Calculated results with some random noise added

BN (P6₃/mmc, No. 194), Ptᵢ diffusion, hexagonal, charge state 0 by approximate r²SCAN → migration barrier in the (0 0 1) plane 0.44 eV
TiO2 (I41/amd), Sr migration by the vacancy mechanism, anatase, on Ti's site, paired with a vacancy of Ti, charge -6 by approximate HSE06 (remark: The guest and the vacancy have formal charges of one sign, so they may repel, and be kept together only by the definition) → migration energy (E_m) parallel to [1 0 0] 2.31 eV